Estimates, from a fitted model

# ML-estimated melting point T_m [K]; ML-estimated formation enthalpy [eV/atom]; ML-estimated thermal conductivity λ [W/(cm K)]; ML-estimated volume per atom [Å³]; ML-estimated Debye temperature [K]
HfCl5: 582 -1.89 0.0131 28.3 150
LiAlF4: 985 -3.72 0.070 10.34 602
CsAlTe2: 1067 -1.01 0.0103 40.1 115
NbCs₃Sb₂Se₄S₃: 943 -0.94 0.00466 32.9 147
OI: 456 -0.22 0.0223 23.6 148
In₉Ru₈Ce₂₆: 1098 -0.50 0.0097 28.0 168
Bi₃La₆Na₂Sb₅: 1550 -1.12 0.0468 32.0 181
Rh₃Pd₂Se₂: 1282 -0.25 0.086 15.80 276
CN₃SO₂Br₃ (P2₁/c, no. 14): 330 -0.05 0.0150 21.2 151
CuBr1.7Cl0.3: 551 -0.52 0.0137 25.4 142
Au₈Sn₉Dy₂₆: 1702 -0.80 0.0467 26.3 214
NiIn₂ (P6₂22, no. 180): 1048 -0.20 0.82 18.57 264
H₂SBr₆: 320 -0.17 0.0103 26.2 132
HgSrF₄ (P2₁/c, no. 14): 1097 -2.88 0.0136 15.19 244
Ga₃Ce: 1455 -0.59 0.155 20.9 277
BiSb₃F₁₈: 547 -2.32 0.0106 15.10 227